Machine-learning estimates, not calculations

crystal & space group & case & functional & remark & result \\
\hline
molybdenite (MoS2) & No. 194 & v_Mo–As_Mo center & ML-estimated HSE06 & - & binding energy (positive if they attract) (Fermi level at mid-gap) 0.55 eV \\
ferroelectric orthorhombic HfO2 & - & W_Hf–Si_Hf center & ML-estimated HSE06 & - & binding energy (positive if they attract) (Si_Hf(-2) + W_Hf(-2) → Si_Hf–W_Hf(-4)) -0.07 eV \\
monoclinic Ga2O3 & - & Te_O–Ca_Ga center & ML-predicted HSE06 & - & binding energy (positive if they attract) (Ca_Ga(-1) + Te_O(0) → Ca_Ga–Te_O(-1)) 0.06 eV \\
sinoite (Si2N2O) & - & Zr_Si–O_N center & ML-predicted HSE06 & - & binding energy (positive if they attract) (Fermi level at the conduction band's bottom) 0.28 eV \\
wurtzite BeO & P63mc & interstitial Cu next to interstitial vanadium (V, which isn't a vacancy) & ML-HSE06 & - & binding energy (positive if they attract) (Cu_i(+1) + vanadium_i(+1) → Cu_i–vanadium_i(+2)) 0.05 eV \\
monoclinic ZrO2 & P21/c & Sn on Zr's site next to interstitial Mn & surrogate HSE06 & shallow levels aren't counted & transition level above valence band (-1/-2) 4.22 eV \\
alpha-Al2O3 & R-3c & C on O's site next to interstitial Cr & ML-estimated HSE06 & shallow levels aren't counted & transition level above valence band (+4/+2) 1.96 eV \\
4H-SiC & P63mc & Ag on C's site next to Sc on Si's site & ML-predicted HSE06 & shallow levels aren't counted & transition level above valence band (+3/+2) 0.11 eV \\
Si & - & H_i–F_i center & surrogate HSE06 & - & binding energy (positive if they attract) (Fermi level at the valence band's top) -0.03 eV \\
zinc-blende SiGe & F-43m & In on Si's site next to interstitial N, an ordered alloy & ML-predicted HSE06 & shallow levels aren't counted & transition level below conduction band (0/-1) 0.49 eV \\
InGaZnO4 & No. 10 & Zn_Ga–Na_In center, ordered alloy phase & estimated HSE06 & - & binding energy (positive if they attract) (Na_In(0) + Zn_Ga(0) → Na_In–Zn_Ga(0)) 0.34 eV \\
alpha-quartz SiO2 & P3221 & N on O's site next to Sc on Si's site & ML-estimated HSE06 & shallow levels aren't counted & transition level above valence band (+2/+1) 1.21 eV \\
A-La2O3 & - & Si_La–Re_La center & ML-predicted HSE06 & shallow levels aren't counted & transition level above valence band (+2/+1) 3.72 eV \\
HfSiO4 & I41/amd & As on Hf's site next to interstitial Cl & ML-predicted HSE06 & shallow levels aren't counted & transition level above valence band (+1/0) 2.81 eV \\
bixbyite In2O3 & - & I_i diffusion, 1+ charge state & surrogate r2SCAN & - & migration barrier 1.22 eV \\
cubic ZnS & - & Na_Zn–C_Zn center & ML-estimated HSE06 & - & binding energy (positive if they attract) (C_Zn(+2) + Na_Zn(-1) → C_Zn–Na_Zn(+1)) 1.26 eV \\